Compound	Space group	Case	Method	Remark	Result
Co2B(101) (I4/mcm) on LaSF(001) (P4/nmm)	-	-	ML-r2SCAN+rVV10 with HSE06 band edges	this method failed a lab check	Schottky barrier to the conduction band -0.07 eV
CdGa25P25S	Pc	-	ML-DFT-r2SCAN	-	electronic dielectric permittivity ε_el (r2SCAN meta-GGA) 9.3
orthorhombic Sc2CdS4	Cmcm	-	ML-r2SCAN+rVV10	-	conduction-band effective mass 0.76 m0
film of crystalline NbTaN2 on ZrO2	-	-	ML-DFT-r2SCAN	a learned potential made the glass; this method failed a lab check	effective work function 3.89 eV
TlSbTe2(11-20) (R-3m) covered by TlBiS2(0001) (R-3m)	-	-	ML-r2SCAN+rVV10 with HSE06 band edges	-	ΔE_v (TlBiS2 relative to TlSbTe2) -0.06 eV
interface between Bi(0001) and LaAlO3(11−20)	-	-	ML-r2SCAN+rVV10	this method failed a lab check	interfacial cleavage energy 0.39 J/m²
rhombohedral Zn2PdBa	R-3m	-	ML-DFT-r2SCAN	-	shear elastic modulus 16.5 GPa
Rb2P3(111) (Fmmm)/K3OI(100) (Pm-3m) junction	-	-	ML-r2SCAN+rVV10	this method failed a lab check	work of separation (WoS) 0.57 J/m²
hexagonal Cs2Te2	P6_3/mmc	Ca replacing Te (Ca_Te)	ML-r2SCAN with HSE06 band edges	further charges may be stable	trap level E_t − E_v (0/1−) 1.48 eV
hexagonal Ir8Al4ZrY3	P6_3mc	-	ML-DFT-r2SCAN	-	unscreened plasma frequency 2.84 eV
orthorhombic Fe5Ir2RhW2	Imm2	-	ML-DFT-r2SCAN	-	bulk modulus 234 GPa
trigonal Rb18AlHf36P17	P-3m1	-	ML-DFT-r2SCAN	-	formation enthalpy -0.58 eV per atom
orthorhombic Ir2In3BeHf2	Pnma	-	ML-DFT-r2SCAN	-	bulk modulus 136 GPa
PbBr2(001) (Pnma)/Cu2GeS3(010) (Cc) junction	-	-	ML-r2SCAN+rVV10	this method failed a lab check	work of separation (WoS) 0.37 J/m²
Pt8In2Sb	P4/mmm	-	ML-DFT-r2SCAN	-	bulk modulus 202 GPa
glassy Ge13.9Al8Zr7.3Si5.5O65.3	-	-	ML-DFT-r2SCAN	a learned potential made the glass	static k value 8.9